Values estimated by a neural network for known or invented materials (not first-principles results).

[ML-r2SCAN+rVV10] Au3Zn2Sb2As2 (C2/m): transverse sound speed = 1.46 km/s
[ML-r²SCAN] Ca4MgSi2Sb3P3 (Pca2_1): vibrational free energy (50 K) = 35.3 meV/atom